Approximate values: calculated results with some random noise added.

What does approximate r2SCAN meta-GGA give for the unrelaxed work of separation of the crystalline Zr3Tl–amorphous HfO2 interface, with 2 O/nm² at the interface (remark: a learned potential made the glass)? 3.84 J/m^2.
For the crystalline MoTaN2–amorphous HfSiO4 interface, with 7 O/nm² at the interface (remark: a learned potential made the glass), we find the approximate r2SCAN meta-GGA unrelaxed work of separation to be about 2.6 J/m^2.
When crystalline NbVC2 on amorphous Al2O3 with 2 O/nm² between them (remark: a learned potential made the glass) is treated with approximate r2SCAN meta-GGA, the unrelaxed work of separation is about 1.61 J/m^2.
What does approximate r2SCAN meta-GGA give for the unrelaxed work of separation of the crystalline WAlC2–amorphous Al2O3 interface, with 2 O/nm² at the interface (remark: a learned potential made the glass)? 2.76 J/m^2.
Using approximate r2SCAN meta-GGA, we find that the unrelaxed work of separation for the crystalline HfLu–amorphous ZrO2 interface, with 4.5 O/nm² at the interface (remark: a learned potential made the glass) is about 4.98 J/m^2.
Within approximate r2SCAN+rVV10, the unrelaxed work of separation W_sep for monolayer MoTe2 on Pd(110) comes to about 1.51 J/m^2.
Note that the approximate r2SCAN+rVV10 unrelaxed work of separation W_sep for monolayer PtS2 contacted by Ta2Se is 0.50 J/m^2.
Our approximate r2SCAN+rVV10 estimate of the unrelaxed work of separation W_sep for monolayer Bi2Se3 on Pt3Sn(111) is 0.36 J/m^2.
Evaluating the unrelaxed work of separation W_sep for monolayer BiOCl contacted by Pb(111) with approximate r2SCAN+rVV10 gives about 0.13 J/m^2.
In this work, the unrelaxed work of separation for PbSi3 on amorphous HfO2 (remark: a learned potential made the glass) at the approximate r2SCAN meta-GGA level is 1.00 J/m^2.
Our approximate r2SCAN meta-GGA estimate of the unrelaxed work of separation for the Re3Pd–amorphous HfO2 interface (remark: a learned potential made the glass) is 2.24 J/m^2.
The approximate r2SCAN meta-GGA prediction for the unrelaxed work of separation of the Pd3Ir–amorphous ZrO2 interface (remark: a learned potential made the glass) is 1.29 J/m^2.
Using approximate r2SCAN meta-GGA, we find that the unrelaxed work of separation for the Sn3Rh–amorphous ZrO2 interface (remark: a learned potential made the glass) is 0.36 J/m^2.
The table lists the approximate r2SCAN+rVV10 unrelaxed work of separation W_sep for monolayer phosphorene on Ta(110) (remark: the sheet didn't stay whole) as 5.90 J/m^2.
With approximate r2SCAN meta-GGA, the unrelaxed work of separation for the largely disordered BaZr–amorphous HfO2 interface, with 4.5 O/nm² at the interface (remark: a learned potential made the glass) is 3.02 J/m^2.
Note that the approximate r2SCAN meta-GGA unrelaxed work of separation for the Ag3Zr–amorphous HfO2 interface (remark: a learned potential made the glass) is 1.44 J/m^2.
